Estimated by a model fitted to DFT

[surrogate r2SCAN+rVV10] RuAl(110) on SiC(10−10) (4H structure) (remark: this method failed its lab check): ideal work of separation = 3.3 J/m2
[surrogate r2SCAN+rVV10] P6/mmm TaB2(0001) on I4/mmm Ba2HfS4(001) (remark: this method failed a lab check: work of separation): ideal work of separation = 1.57 J/m2
[surrogate r2SCAN+rVV10] GaP(100) (F-43m) on K₂SiF₆(110) (Fm-3m): ideal work of separation = 0.27 J/m2
[surrogate r2SCAN+rVV10] SrO(100) (Fm-3m) on Cu₂ZnSnS₄(001) (I-4): ideal work of separation = 1.23 J/m2
[surrogate r2SCAN+rVV10] Cmc21 MoP2(010) on P63/mmc Mg(0001): ideal work of separation = 1.54 J/m2
[surrogate r2SCAN+rVV10] CoGa(110) (Pm-3m) on PbTiO₃(210) (P4mm) (remark: this method failed a lab check: work of separation): ideal work of separation = 1.41 J/m2
[surrogate r2SCAN+rVV10] MgPd(111) (Pm-3m) on Ti₅Si₃(0001) (P6₃/mcm): ideal work of separation = 3.92 J/m2
[surrogate r2SCAN+rVV10] P42/mnm Bi2MgO6(100) on P4/nmm BaHI(001): ideal work of separation = 0.61 J/m2
[surrogate r2SCAN+rVV10] Fd-3m YIr2(111) on P6/mmm ZrB2(0001): ideal work of separation = 5.53 J/m2
[surrogate r2SCAN+rVV10] TlInTe₂(110) (I4/mcm) on AgInS₂(110) (I-42d): ideal work of separation = 0.86 J/m2
[surrogate r2SCAN+rVV10] Ti₂N(111) (P4₂/mnm) on Po(100) (Pm-3m): ideal work of separation = 2.25 J/m2
[surrogate r2SCAN+rVV10] Ru(0001) on MgF2(101) (rutile structure) (remark: this method failed a lab check: a work of adhesion's change between two substrates): ideal work of separation = 0.71 J/m2
[surrogate r2SCAN+rVV10] Hf(0001) (P6₃/mmc) on Pt₂Si(112) (I4/mmm): ideal work of separation = 4.56 J/m2
[surrogate r2SCAN+rVV10] Pd₄S(110) (P-42₁c) on YZn(100) (Pm-3m): ideal work of separation = 4.63 J/m2
[surrogate r2SCAN+rVV10] R3m GeTe(11-20) on I4/mcm Ba3SiO5(112): ideal work of separation = 0.43 J/m2
[surrogate r2SCAN+rVV10] VN(100) (Fm-3m) on BaS(100) (Fm-3m) (remark: this method failed a lab check: work of separation): ideal work of separation = 0.66 J/m2
[surrogate r2SCAN+rVV10] CoAl(110)/NbC(001) (remark: this method has passed no lab check, and failed one on pairs that react): ideal work of separation = 2.67 J/m2
[surrogate r2SCAN+rVV10] MgAu(100) (Pm-3m) on VRh₃(100) (Pm-3m): ideal work of separation = 3.24 J/m2
[surrogate r2SCAN+rVV10] MoSi₂(110) (I4/mmm) on Co(111) (Fm-3m): ideal work of separation = 4.23 J/m2
[surrogate r2SCAN+rVV10] F-43m ZnTe(110) on Pa-3 SrN2O6(110): ideal work of separation = 0.25 J/m2
[surrogate r2SCAN+rVV10] Pd₂₀Te₇(01-12) (R-3) on ErAs(100) (Fm-3m): ideal work of separation = 1.75 J/m2
[surrogate r2SCAN+rVV10] F-43m AlAs(100) on I-42d ZnGeAs2(100): ideal work of separation = 2.57 J/m2
[surrogate r2SCAN+rVV10] Sc₅Ge₃(10-10) (P6₃/mcm) on Co₂FeAl(110) (Fm-3m): ideal work of separation = 3.55 J/m2
[surrogate r2SCAN+rVV10] Pt₅Se₄(001) (P2₁/c) on BaNbO₃(110) (Pm-3m): ideal work of separation = 1.02 J/m2
[surrogate r2SCAN+rVV10] Mo₃Ga(110) (Pm-3n) on ScAlN₂(110) (Pmc2₁) [wurtzite (10-10)] (remark: this method failed a lab check: work of separation): ideal work of separation = 2.89 J/m2
[surrogate r2SCAN+rVV10] PtSi(100) (Pnma) on W(111) (Pm-3n): ideal work of separation = 5.39 J/m2
[surrogate r2SCAN+rVV10] Sr(10-10) (P6₃/mmc) on ScVO₄(101) (I4₁/amd) (remark: this method failed a lab check: work of separation): ideal work of separation = 1.72 J/m2
[surrogate r2SCAN+rVV10] Mg(0001)/N-terminated Ti₃AlN(111) (remark: this method has passed no lab check, and failed one on pairs that react): ideal work of separation = 1.95 J/m2
[surrogate r2SCAN+rVV10] Si(111) (Fd-3m) on Ca₂ZnN₂(110) (I4/mmm): ideal work of separation = 2.44 J/m2
[surrogate r2SCAN+rVV10] Sb₂Se₃(101) (Pnma) on MgO(100) (Fm-3m): ideal work of separation = 0.29 J/m2
[surrogate r2SCAN+rVV10] TiRu(111) (Pm-3m) on Na₃As(0001) (P6₃/mmc) (remark: this method failed a lab check: work of separation): ideal work of separation = 1.44 J/m2
[surrogate r2SCAN+rVV10] TaB₂(10-12) (P6/mmm) on InGaSb₂(112) (P-4m2) [zincblende (110)] (remark: this method failed a lab check: work of separation): ideal work of separation = 2.11 J/m2